Neural-network predictions for materials that may not exist.

Crystal	Space group	Case	Functional	Remark	Result
Mn-V-Zn-Cu compound Mn10V5Zn2Cu3	I4/m, tetragonal	-	ML-DFT-r2SCAN	-	rigidity modulus 63 GPa
SnO2–GeO2 glass (56 mol% SnO2, 44 mol% GeO2)	-	-	ML-r2SCAN+rVV10	a learned potential made the glass	density (d) 5.5 g cm⁻³
film of Pt (111) on Al2SiO5 (101)	-	-	ML-r2SCAN+rVV10	this method failed a lab check	work of separation W_sep 0.8 J/m2
LiBeGeO2(BO3)	Pbam, orthorhombic	-	ML-r2SCAN+rVV10	-	rigidity modulus 97 GPa
Ra10In2Ir6O25 (radium indium iridium oxide)	P-62m, hexagonal	Ir/Ra site exchange, charge: 0	ML-DFT-r2SCAN	-	formation energy of a close antisite pair 4.4 eV
Ca-Y-Mg compound CaY2Mg6	P6/mmm, hexagonal	-	ML-DFT-r2SCAN	-	rigidity modulus 25 GPa
Ca-Pd-Pt compound Ca2Pd3Pt	R-3m, rhombohedral	-	ML-DFT-r2SCAN	-	plasma frequency ωp 3.9 eV
FeGeS	Pmn21	-	ML-HSE06+D3	-	E_f -0.3 eV per atom
MAX-phase Zr2InN (0001)/tetragonal Sr2Nb5O9 (001) junction	-	-	ML-r2SCAN+rVV10	this method failed a lab check	work of separation W_sep 2.3 J/m2
LiMgCd2ZnAlS6	P1, triclinic	-	ML-r2SCAN+rVV10	-	E_f -1.2 eV per atom
InP0.25As0.75/InAs on InP(001)	-	-	ML-HSE06+SOC	this method failed a lab check	valence band offset (InAs0.75P0.25 relative to InAs) -0.1 eV
SrLa2CoO6 (strontium lanthanum cobalt oxide)	P21, monoclinic	-	ML-PBEsol+U	-	static dielectric constant ε0 24
Nb2Se3 (niobium selenide)	P21/m, monoclinic	-	ML-DFT-HSE06	-	estimated Eg 0.0 eV
Y2O3–SrO glass (55 mol% Y2O3, 45 mol% SrO)	-	-	ML-r2SCAN+rVV10	a learned potential made the glass	Young's modulus 86 GPa
NaAgUSe3 (sodium silver uranium selenide)	Cmcm, orthorhombic	-	ML-r2SCAN+rVV10	-	electron band mass 4 mₑ
crystalline VWN2 on amorphous HfO2	-	-	ML-DFT-r2SCAN	a learned potential made the glass	work of separation W_sep without relaxation 2.3 J/m2
In0.0625Al0.9375As0.375P0.625/In0.3125Al0.3125Ga0.375P on GaAs0.8125Sb0.1875(001)	-	-	ML-HSE06+SOC	this method failed a lab check	valence band offset (In0.0625Al0.9375As0.375P0.625 relative to In0.3125Al0.3125Ga0.375P) -0.1 eV
Ta21V7B8 (tantalum vanadium boride)	Fmm2, orthorhombic	-	ML-DFT-r2SCAN	-	estimated Eg 0.0 eV
LiRhSi2O6	C2/c, monoclinic	oxygen vacancy diffusion, ion charge: -2, path: the easiest	ML-HSE06 on a learned potential's paths	-	migration barrier Em 1.2 eV
Cd0.375Zn0.625Te/Al0.6875Ga0.3125As0.5625Sb0.4375 on InP(001)	-	-	ML-HSE06+SOC	this method failed a lab check	conduction band offset (Al0.6875Ga0.3125As0.5625Sb0.4375 relative to Zn0.625Cd0.375Te) 0.0 eV
CsInTeO	Cc, monoclinic	cobalt at the indium position	an ML model of the study of a defect (r2SCAN+rVV10, against HSE06's band edges)	further charges may be stable	formation energy of the defect with the Fermi level at mid-gap, under growth conditions that favour it 1.0 eV
Fm-3m Rh2P(111) on Pnma YF3(010)	-	-	ML-r2SCAN+rVV10 with HSE06 band edges	this method failed a lab check	φBn 3.7 eV
zinc tin antimonide	I-42d, tetragonal	(101) slab	ML-DFT-r2SCAN	-	γ_surf 0.6 J/m2
orthorhombic Nb5B6 (010)/MoSi2-type TaNi2 (112) junction	-	-	ML-r2SCAN+rVV10	this method failed a lab check	work of separation W_sep 5.4 J/m2